Output of a DFT surrogate for known or invented materials (not calculations).

As in Ni at 900 K
functional: ML-r²SCAN
segregation free energy at grain boundaries (ΔF_seg): -0.61 eV

aluminum containing dissolved boron at 750 kelvin
functional: ML-r²SCAN
segregation free energy at grain boundaries (ΔF_seg): -0.77 eV

Ca in Cu at 850 K
functional: ML-r²SCAN
segregation free energy at grain boundaries (ΔF_seg): -1.33 eV

gold containing dissolved nickel at 500 kelvin
functional: ML-r²SCAN
segregation free energy at grain boundaries (ΔF_seg): -0.16 eV

Br in Pt at 750 K
functional: ML-r²SCAN
segregation free energy at grain boundaries (ΔF_seg): -0.95 eV

tungsten containing dissolved magnesium at 500 kelvin
functional: ML-r²SCAN
segregation free energy at grain boundaries (ΔF_seg): -0.80 eV

copper containing dissolved technetium at 550 kelvin
functional: ML-r²SCAN
segregation free energy at grain boundaries (ΔF_seg): -0.30 eV

Pb in Ru at 600 K
functional: ML-r²SCAN
segregation free energy at grain boundaries (ΔF_seg): -1.01 eV

F in Ta at 650 K
functional: ML-r²SCAN
segregation free energy at grain boundaries (ΔF_seg): -1.42 eV

platinum containing dissolved cobalt at 650 kelvin
functional: ML-r²SCAN
segregation free energy at grain boundaries (ΔF_seg): 0.05 eV

copper containing dissolved germanium at 550 kelvin
functional: ML-r²SCAN
segregation free energy at grain boundaries (ΔF_seg): -0.39 eV

platinum containing dissolved strontium at 900 kelvin
functional: ML-r²SCAN
segregation free energy at grain boundaries (ΔF_seg): -1.44 eV

nickel containing dissolved hafnium at 800 kelvin
functional: ML-r²SCAN
segregation free energy at grain boundaries (ΔF_seg): -0.88 eV

Ga in Cu at 900 K
functional: ML-r²SCAN
segregation free energy at grain boundaries (ΔF_seg): -0.22 eV

titanium containing dissolved fluorine at 450 kelvin
functional: ML-r²SCAN
segregation free energy at grain boundaries (ΔF_seg): -0.21 eV

F in Rh at 400 K
functional: ML-r²SCAN
segregation free energy at grain boundaries (ΔF_seg): -1.45 eV

gold containing dissolved hydrogen at 800 kelvin
functional: ML-r²SCAN
segregation free energy at grain boundaries (ΔF_seg): -0.12 eV

Bi in Ti at 700 K
functional: ML-r²SCAN
segregation free energy at grain boundaries (ΔF_seg): -0.38 eV

aluminum containing dissolved thallium at 600 kelvin
functional: ML-r²SCAN
segregation free energy at grain boundaries (ΔF_seg): -0.75 eV

aluminum containing dissolved thallium at 800 kelvin
functional: ML-r²SCAN
segregation free energy at grain boundaries (ΔF_seg): -0.74 eV

silver containing dissolved lead at 800 kelvin
functional: ML-r²SCAN
segregation free energy at grain boundaries (ΔF_seg): -0.28 eV

silver containing dissolved tin at 900 kelvin
functional: ML-r²SCAN
segregation free energy at grain boundaries (ΔF_seg): -0.13 eV

gold containing dissolved platinum at 550 kelvin
functional: ML-r²SCAN
segregation free energy at grain boundaries (ΔF_seg): -0.06 eV

tantalum containing dissolved manganese at 600 kelvin
functional: ML-r²SCAN
segregation free energy at grain boundaries (ΔF_seg): -0.70 eV

As in Ru at 800 K
functional: ML-r²SCAN
segregation free energy at grain boundaries (ΔF_seg): -0.93 eV

H in Ni at 800 K
functional: ML-r²SCAN
segregation free energy at grain boundaries (ΔF_seg): -0.27 eV

cobalt containing dissolved antimony at 550 kelvin
functional: ML-r²SCAN
segregation free energy at grain boundaries (ΔF_seg): -0.68 eV

B in Al at 500 K
functional: ML-r²SCAN
segregation free energy at grain boundaries (ΔF_seg): -0.84 eV

gold containing dissolved potassium at 500 kelvin
functional: ML-r²SCAN
segregation free energy at grain boundaries (ΔF_seg): -1.00 eV

molybdenum containing dissolved calcium at 550 kelvin
functional: ML-r²SCAN
segregation free energy at grain boundaries (ΔF_seg): -1.49 eV

Te in Ir at 900 K
functional: ML-r²SCAN
segregation free energy at grain boundaries (ΔF_seg): -1.29 eV

cobalt containing dissolved zirconium at 600 kelvin
functional: ML-r²SCAN
segregation free energy at grain boundaries (ΔF_seg): -0.99 eV